Calculated results with some random noise added

1. monoclinic HfO2 (space group P21/c), W on Hf's site next to interstitial H: approximate hybrid DFT (HSE06) pair binding energy (positive means attraction) for (W_Hf–Hᵢ)³⁺ from W_Hf²⁺ + Hᵢ¹⁺ -0.48 eV
2. 4H-silicon carbide, F–O defect pair (F_C–Oᵢ): approximate hybrid DFT (HSE06) pair binding energy (positive means attraction) for Fermi level at the valence band maximum 2.55 eV